Learned estimates of DFT results for known or invented materials.

BiSc0.25Al0.75O3/NaSbO3 heterojunction, (001) orientation, at the in-plane lattice constant of SrGeO3; an ML model of a dielectric-dependent hybrid + spin-orbit coupling (remark: this method failed a lab check); valence band lineup (BiAl0.75Sc0.25O3 measured from NaSbO3): 1.88 eV